Task: estimate the ML-DFT-r2SCAN result for Y3ZrNb2Si2N3 in P23, No. 195.
Answer: plasma frequency 2.17 eV

Q: What does ML-DD-RSH-CAM with spin-orbit coupling give for ZnGa2GeN4 in P-42m, No. 111?
A: The estimated band gap is 3.22 eV.

Task: estimate the ML-r²SCAN with HSE06's shift result for amorphous As0.46Te0.22S0.32 (remark: a learned potential made the glass; this method failed a lab check).
Answer: estimated Tauc gap 1.10 eV

Task: estimate the ML-r²SCAN+rVV10 result for ZnSe (110) grown on CaWO4 (001) (remark: this method failed a lab check).
Answer: work of separation 0.39 J/m²

Task: estimate the ML-DFT-r2SCAN result for Cu2AgAu in Imma, No. 74.
Answer: plasma frequency 7.66 eV

Task: estimate the ML-DFT-r2SCAN result for cadmium pyrotantalate in C2/m, No. 12 (remark: without LO-TO splitting).
Answer: top optical phonon 932 cm⁻¹

Q: What does ML-DFT-r2SCAN give for Pb7ZnZr8O24 in P1, No. 1?
A: The static permittivity is 64.1.

Task: estimate the ML-DFT-HSE06 result for Na2AmTeO6 in Fm-3m, No. 225.
Answer: estimated band gap 2.27 eV

Q: What does ML-DFT-r2SCAN give for Y5Cu6Sn10Rh4 in Fmmm, No. 69?
A: The bulk modulus is 102 GPa.

Task: estimate the ML-DFT-r2SCAN result for Hf2Co3CuAl2 in P3m1, No. 156.
Answer: plasma frequency 2.42 eV

Task: estimate the ML-r²SCAN+rVV10 with HSE06 band edges result for a LaSF (001)/K2UO4 (001) junction.
Answer: valence offset (film less substrate) -1.06 eV

Task: estimate the ML-DFT-r2SCAN result for the (100) surface of PtTl in P4/mmm.
Answer: work function 3.94 eV

Q: What does ML-DFT-r2SCAN give for Sr2Ag3AlGe4 in P-4m2, No. 115?
A: The estimated band gap is 0.00 eV.

Task: estimate the ML-DFT-r2SCAN result for amorphous Cu0.65Zr0.35 (remark: a learned potential made the glass).
Answer: density 7.78 g/cm³

Task: estimate the ML-HSE06 + SOC result for the In0.125Al0.25Ga0.625Sb–AlxGa1−xSb (x = 0.3125) heterointerface, pseudomorphic on InP(001) (remark: this method failed a lab check).
Answer: electron barrier from the first layer into the second 0.03 eV

Q: What does ML-DFT-r2SCAN give for TeMn2Ge2 in P-3m1?
A: The resistivity at 300 K is 69 μΩ cm.